Estimates, from a fitted model

For each compound: ML-estimated band gap [electron-volts]; ML-estimated volume per atom V₀ [Å³]; ML-estimated static permittivity; ML-estimated formation enthalpy [eV/atom]; ML-estimated tensile modulus [GPa]
Na₀.₈₅K₀.₁₅Cl: 8.25 23.7 5.7 -2.16 33.2
Al₁.₅Cu₀.₂Se₂.₈: 2.27 24.5 8.4 -0.98 49.8
In₈S₁.₀₃Te₁₃.₉₇: 0.97 33.6 24.4 -0.36 32.8
Ba₂CoK₂(SeO)₂: 1.84 25.0 11.6 -1.90 51
Ba0.94Sr0.06Sb3: 0.44 34.0 25.9 -0.63 46.2
Ge₀.₁Ag₀.₉I: 1.67 31.4 9.6 -0.29 21.7
KSrTaS₄: 2.80 27.1 10.6 -1.62 32.5
Na3Ag3Mo2O6F6: 3.46 13.63 8.5 -2.02 44.6
Cs₂LaDyS₄: 3.57 30.7 11.7 -2.13 60
As₂AgGe₃: 0.63 21.8 23.1 0.01 72
CaZnS₀.₉₄Se₀.₀₆O: 3.85 17.69 10.4 -2.14 89
Li₂NaH₆N₃: 4.03 9.25 6.5 -0.42 40.8
BiS₀.₉₅Se₀.₀₅Br: 1.86 26.8 44.8 -0.57 32.6
SiZrAg₂Te₅: 0.89 28.6 17.6 -0.46 36.3
Ag₂Zn₃Se₄: 1.77 22.7 10.3 -0.57 56
Tl₃Ga₁₃Te₂₁: 1.15 31.6 14.8 -0.47 37.1